Surrogate-model predictions

ML-predicted r2SCAN+rVV10 run on Pm-3m YMg (100) on Fm-3m HoTe (100) finished: work of separation = 1.4 J/m²
ML-predicted r2SCAN+rVV10 run on Cmcm CrB(010) on C2/m TiO(201) finished: work of separation = 4.1 J/m²